Mg at an interstitial site (Mg_i) in CuVO3 [R-3] (under the most favorable growth conditions for the defect) was studied in ML-r²SCAN with HSE06 band edges (remark: further charges may be stable), where its formation energy for EF in the middle of the band gap equals 2.57 eV.